Calculated results with some random noise added

compound  space group  case  functional  remark  result
Si2N2O  Cmc2_1  vacancy–vacancy defect pair (Va_O–Va_O)  approximate HSE  v_O–v_O(+4) may not be converged  (4+/2+) transition level above the valence band 0.13 eV
hexagonal BN  -  Mg–C defect pair (Mg_B–C_N)  approximate HSE  C_N–Mg_B(-1) has rearranged away from the named sites; C_N–Mg_B(-2) has rearranged away from the named sites  (−/2−) double acceptor level above the valence band 2.86 eV
β-Si3N4  P6_3/m  Mg–Al defect pair (Mg_Si–Al_Si)  approximate HSE  the host may rearrange around Al_Si–Mg_Si(+1)  (+/0) donor level above the valence band 0.22 eV
monoclinic HfO2  P2_1/c  O–W defect pair (O_i–W_Hf)  approximate HSE  W_Hf–O_i(+2) is lower with its parts further apart  (2+/0) transition level above the valence band 2.03 eV
alpha-Al2O3  -  vacancy–N defect pair (Va_O–N_O)  approximate HSE  -  (2+/+) double donor level above the valence band 1.93 eV
4H-SiC  -  C–Al defect pair (C_i–Al_Si)  approximate HSE  -  (−/2−) double acceptor level above the valence band 3.63 eV
wurtzite AlN  P6_3mc  vacancy–C defect pair (Va_N–C_N)  approximate HSE  -  acceptor ionization energy (0/−) 4.68 eV
monoclinic Ga2O3  -  N–Li defect pair (N_O–Li_Ga)  approximate HSE  Li_Ga–N_O(+5) has rearranged away from the named sites; the host may rearrange around Li_Ga–N_O(+5); Li_Ga–N_O(+5) may not be converged  (5+/3+) transition level above the valence band 1.02 eV